ML-DFT (r2SCAN) predicts that LaPt$_{2}$Ga$_{2}$ in P4/nmm, tetragonal has a predicted bandgap of 0.0 eV.

ML-r2SCAN+rVV10 gives O8H9N3S in P21 a predicted bandgap of 4.3 eV.

ML-DFT (r2SCAN) gives InTi5Se2S6 in C2/m a predicted bandgap of 0.0 eV.

ML-DFT (r2SCAN) predicts that MgInCu4Si in Cm has a predicted bandgap of 0.0 eV.